Surrogate-model predictions

cubic RbCl (100)/cubic GaN (110) / surrogate r2SCAN+rVV10 / interfacial work of separation: 0.6 J/m²
orthorhombic Sr3GeO (100)/rhombohedral BaTiO3 (11-20) / surrogate r2SCAN+rVV10 / interfacial work of separation: 1.04 J/m²
Im-3m Nb(100) on Fm-3m SrTe(100) / surrogate r2SCAN+rVV10 (remark: this method failed a lab check: work of separation) / interfacial work of separation: 1.27 J/m²
P213 PdGa(100) on Ia-3 AgSbF6(100) / surrogate r2SCAN+rVV10 (remark: this method failed a lab check: work of separation) / interfacial work of separation: 1.09 J/m²
Pm-3m Ni3Si(100) on Fm-3m GdSb(100) / surrogate r2SCAN+rVV10 / interfacial work of separation: 2.72 J/m²
hexagonal Pt2B (0001)/orthorhombic NiSi (111) / surrogate r2SCAN+rVV10 / interfacial work of separation: 3.56 J/m²
hexagonal TiB2 (0001)/cubic VIr3 (110) / surrogate r2SCAN+rVV10 / interfacial work of separation: 6.62 J/m²
monoclinic Nb2Se3 (10-1)/cubic SrCl2 (110) / surrogate r2SCAN+rVV10 (remark: this method failed a lab check: work of separation) / interfacial work of separation: 0.41 J/m²
Tl (0001)/LaScO3 (001) (orthorhombic perovskite type) interface / surrogate r2SCAN+rVV10 (remark: this method failed a lab check: a work of adhesion's change between two substrates) / interfacial work of separation: 0.59 J/m²
cubic ThN (100)/cubic TbAs (100) / surrogate r2SCAN+rVV10 / interfacial work of separation: 1.43 J/m²
Pt (111)/AlF3 (11−20) (rhombohedral trifluoride type) interface / surrogate r2SCAN+rVV10 (remark: this method failed a lab check: a work of adhesion's change between two substrates) / interfacial work of separation: 0.32 J/m²
cubic Co2MnGa (110)/orthorhombic Pt2Ge3 (001) / surrogate r2SCAN+rVV10 / interfacial work of separation: 2.76 J/m²
hexagonal LaSeF (10-10)/cubic NbFeSb (100) / surrogate r2SCAN+rVV10 / interfacial work of separation: 1.16 J/m²
P-3m1 SrMg2As2(0001) on F-43m GaP(100) / surrogate r2SCAN+rVV10 / interfacial work of separation: 1.22 J/m²
cubic HfRu (110)/cubic Rb2PbCl6 (110) / surrogate r2SCAN+rVV10 (remark: this method failed a lab check: work of separation) / interfacial work of separation: 2.22 J/m²
P63/mmc Pt2B(0001) on P42/mnm Ti2N(110) / surrogate r2SCAN+rVV10 / interfacial work of separation: 5.04 J/m²
cubic YIr2 (111)/cubic VIr3 (111) / surrogate r2SCAN+rVV10 / interfacial work of separation: 4.24 J/m²
tetragonal Ca4P2O (001)/orthorhombic CaSO4 (010) / surrogate r2SCAN+rVV10 / interfacial work of separation: 0.4 J/m²
monoclinic Cu6Sn5 (001)/trigonal Te (10-10) / surrogate r2SCAN+rVV10 (remark: this method failed a lab check: work of separation) / interfacial work of separation: 1.02 J/m²
Fddd TiGe2(111) on Pm-3m TiIr3(100) / surrogate r2SCAN+rVV10 / interfacial work of separation: 4.37 J/m²
cubic V (100)/cubic Co2FeGa (100) / surrogate r2SCAN+rVV10 / interfacial work of separation: 4.87 J/m²
tetragonal HfSiS (001)/orthorhombic CdP2 (010) / surrogate r2SCAN+rVV10 (remark: this method failed a lab check: work of separation) / interfacial work of separation: 0.39 J/m²
tetragonal RuO2 (101)/trigonal IrGe4 (0001) / surrogate r2SCAN+rVV10 / interfacial work of separation: 1.83 J/m²
orthorhombic ZrGe (010)/cubic BN (100) / surrogate r2SCAN+rVV10 (remark: this method failed a lab check: work of separation) / interfacial work of separation: 2.56 J/m²
Pnnm PtO2(010) on R-3m KErTe2(10-14) / surrogate r2SCAN+rVV10 / interfacial work of separation: 1.82 J/m²
Pt (001)/PbWO4 (101) (scheelite type) interface / surrogate r2SCAN+rVV10 (remark: this method failed a lab check: a work of adhesion's change between two substrates) / interfacial work of separation: 0.85 J/m²
tetragonal NbPd3 (112)/cubic YbHg (110) / surrogate r2SCAN+rVV10 / interfacial work of separation: 2.88 J/m²
P4mm PbTiO3(100) on Pnma Sb2S3(101) / surrogate r2SCAN+rVV10 / interfacial work of separation: 0.5 J/m²
Pnma Nb2C(100) on Fm-3m HoN(100) / surrogate r2SCAN+rVV10 (remark: this method failed a lab check: work of separation) / interfacial work of separation: 2.66 J/m²
hexagonal Zn (10-10)/orthorhombic AlGaN2 (100) [wurtzite (11-20)] / surrogate r2SCAN+rVV10 (remark: this method failed a lab check: work of separation) / interfacial work of separation: 1.39 J/m²
orthorhombic Ge2ON2 (110)/cubic ZrO2 (110) / surrogate r2SCAN+rVV10 / interfacial work of separation: 2.3 J/m²
rhombohedral InSe (0001)/cubic GeTe (111) / surrogate r2SCAN+rVV10 / interfacial work of separation: 0.37 J/m²